Learned estimates of DFT results for possibly hypothetical materials.

compound; symmetry; system; theory; remark; result
ordered SiSe0.5S1.5; Cm; Si-site La (La_{Si}); ML-r2SCAN+rVV10 with HSE06 band edges; further charges may be stable; acceptor ionization energy (0/1-) 1.20 eV
P4/mmm MnIr(112) on Pnma ThS2(001); -; -; ML-r2SCAN+rVV10 with HSE06 band edges; this method failed a lab check; electron injection barrier 0.22 eV
BiPO4; P2/c; -; ML-r2SCAN; -; modulus of rigidity 41.3 GPa
HfTi5C6(010) slab; C2/m; -; an ML model of the study of adsorption in HSE06 (starting from r2SCAN's structures); -; hybrid-DFT (HSE06) adsorption energy for *H -1.17 eV